According to ML-r2SCAN+rVV10 and r2SCAN, triclinic MoO3Cl in P1, triclinic has an electron polaron mass of 2.34 m_e.
At the ML-r2SCAN+rVV10 and r2SCAN level, orthorhombic ZnMg3DyK3Se3S4 in Cmcm, orthorhombic shows an electron polaron mass of 0.88 m_e.
At the ML-r2SCAN level, tetragonal BiNaOS in P4/nmm, tetragonal shows an electron polaron mass of 0.400 m_e.
According to ML-r2SCAN, cubic Li4Mg3P3O12Br in P-43n, cubic has an electron polaron mass of 0.85 m_e.
At the ML-r2SCAN level, KLaO2 in Cccm shows an electron polaron mass of 1.08 m_e.
According to ML-r2SCAN+rVV10 and r2SCAN, CaSr2As2 in P-3m1 has an electron polaron mass of 0.58 m_e.
According to ML-r2SCAN, hexagonal TlMgCO3F in P-62m, hexagonal has an electron polaron mass of 2.09 m_e.
According to ML-r2SCAN, Sr3Ge6O9N4 in P3 has an electron polaron mass of 0.61 m_e.